Surrogate-model predictions

fcc Au(100)/hexagonal PtSb(10-11) interface by ML-r²SCAN+rVV10 -> ideal work of separation (W_sep) 2.1 J/m²
B2 HoRh(110)/tetragonal CuInSe2(110) interface by ML-r²SCAN+rVV10 (remark: this method failed a lab check: work of separation) -> ideal work of separation (W_sep) 1.9 J/m²
cubic Co2MnSi(211)/hexagonal YCu5(10-10) interface by ML-r²SCAN+rVV10 -> ideal work of separation (W_sep) 3.6 J/m²
P63/mmc WSe2(0001) on R-3m KNdS2(10-14) by ML-r²SCAN+rVV10 -> ideal work of separation (W_sep) 0.3 J/m²
Fm-3m Ir(111) on I4/mcm Co2B(101) by ML-r²SCAN+rVV10 -> ideal work of separation (W_sep) 5.3 J/m²
Fd-3m C(100) on F-43m ScAuSn(100) by ML-r²SCAN+rVV10 -> ideal work of separation (W_sep) 2.5 J/m²
fcc Pt(111)/orthorhombic Au2O3(010) interface by ML-r²SCAN+rVV10 (remark: this method failed a lab check: work of separation) -> ideal work of separation (W_sep) 2.4 J/m²
trigonal HfTe2(0001)/cubic C(110) interface by ML-r²SCAN+rVV10 (remark: this method failed a lab check: work of separation) -> ideal work of separation (W_sep) 0.5 J/m²
tetragonal Mn2Au(001)/hexagonal ZrB2(0001) interface by ML-r²SCAN+rVV10 -> ideal work of separation (W_sep) 4.7 J/m²
α-MoB-type WB(110) with a Tl(0001) overlayer by ML-r²SCAN+rVV10 (remark: this method has passed no lab check, and failed one on pairs that react) -> separation work 1.5 J/m²
hexagonal TaB2(10-11)/tetragonal PbTiO3(100) interface by ML-r²SCAN+rVV10 (remark: this method failed a lab check: work of separation) -> ideal work of separation (W_sep) 1.5 J/m²
pyrite-type PdSb2(110)/cubic Li2Te(110) interface by ML-r²SCAN+rVV10 (remark: this method failed a lab check: work of separation) -> ideal work of separation (W_sep) 0.8 J/m²
orthorhombic perovskite-type LaGaO3(010) with a Zn(0001) overlayer by ML-r²SCAN+rVV10 (remark: this method failed a lab check: a work of adhesion's change between two substrates) -> separation work 1.5 J/m²
tetragonal Ga2AsP(100) [zincblende (110)]/tetragonal CaHCl(001) interface by ML-r²SCAN+rVV10 -> ideal work of separation (W_sep) 0.3 J/m²
tetragonal Mo2B(101)/half-Heusler YPtSb(110) interface by ML-r²SCAN+rVV10 (remark: this method failed a lab check: work of separation) -> ideal work of separation (W_sep) 3.1 J/m²
tetragonal Bi2OS2(001)/tetragonal Si3Ge(210) [diamond structure (310)] interface by ML-r²SCAN+rVV10 -> ideal work of separation (W_sep) 0.8 J/m²
bcc Ta(111)/rhombohedral InSe(0001) interface by ML-r²SCAN+rVV10 (remark: this method failed a lab check: work of separation) -> ideal work of separation (W_sep) 2.1 J/m²
cubic TiC(100)/orthorhombic Pd3Te2(010) interface by ML-r²SCAN+rVV10 -> ideal work of separation (W_sep) 1.7 J/m²
tetragonal CuAu(110)/rhombohedral Bi(01-12) interface by ML-r²SCAN+rVV10 -> ideal work of separation (W_sep) 1.6 J/m²
cubic FeCo(110)/fcc Cu(111) interface by ML-r²SCAN+rVV10 -> ideal work of separation (W_sep) 3.7 J/m²
fcc Al(100)/hexagonal MnTe(10-10) interface by ML-r²SCAN+rVV10 (remark: this method failed a lab check: work of separation) -> ideal work of separation (W_sep) 0.6 J/m²
Pnnm CrB4(100) on Pm-3m ScPt(110) by ML-r²SCAN+rVV10 -> ideal work of separation (W_sep) 3.9 J/m²
rhombohedral CuGaO2(11-20)/trigonal MgAl2C2(0001) interface by ML-r²SCAN+rVV10 -> ideal work of separation (W_sep) 1.8 J/m²
rhombohedral IrF3(0001)/hexagonal MoS2(0001) interface by ML-r²SCAN+rVV10 -> ideal work of separation (W_sep) 0.7 J/m²
orthorhombic SiS2(010)/tetragonal SrMoO4(001) interface by ML-r²SCAN+rVV10 -> ideal work of separation (W_sep) 0.4 J/m²
tetragonal YB4(110)/cubic YPt3(100) interface by ML-r²SCAN+rVV10 -> ideal work of separation (W_sep) 4.1 J/m²
B-terminated aluminium diboride-type ScB2(11−21) with an Ir(111) overlayer by ML-r²SCAN+rVV10 (remark: this method has passed no lab check, and failed one on pairs that react) -> separation work 5.3 J/m²
Fm-3m Ar(111) on Cmcm Ca3VN3(010) by ML-r²SCAN+rVV10 -> ideal work of separation (W_sep) 0.2 J/m²
calcium hexaboride-type YB6(111) with a Ba(110) overlayer by ML-r²SCAN+rVV10 (remark: this method has passed no lab check, and failed one on pairs that react) -> separation work 1.3 J/m²
anti-rutile-type Ti2N(111) with a Co(0001) overlayer by ML-r²SCAN+rVV10 (remark: this method has passed no lab check, and failed one on pairs that react) -> separation work 3.6 J/m²
C15 LuIr2(110)/tetragonal ZrO2(100) interface by ML-r²SCAN+rVV10 (remark: this method failed a lab check: work of separation) -> ideal work of separation (W_sep) 1.9 J/m²
half-Heusler LiZnN(100)/hexagonal CdS(11-20) interface by ML-r²SCAN+rVV10 -> ideal work of separation (W_sep) 0.7 J/m²